Machine-learning estimates for real and hypothetical materials.

When Mo5Nb7 in P4/n, #85 is calculated with ML-DFT-r2SCAN, the E_coh is 6.21 eV atom⁻¹.
When B6Nb2Zr in P6/mmm, #191 is calculated with ML-DFT-r2SCAN, the D_calc is 6.56 g cm⁻³.
When Fm-3m LaP(100) on P4/nmm SnO(001), fit 2 is calculated with ML-r2SCAN+rVV10, the dipole-induced potential shift at the interface is -0.19 eV.
When Cu3S2SnTe2 in Cmm2, #35 is calculated with ML-r2SCAN+rVV10, the average volume per atom is 23.0 Å³/atom.